Machine-learning estimates for known or invented materials:

| Formula | Symmetry | Functional | Atomisation energy per atom [eV atom⁻¹] |
|---|---|---|---|
| Mg2V2O7 | P21/c | ML-DFT-r2SCAN | 5.75 |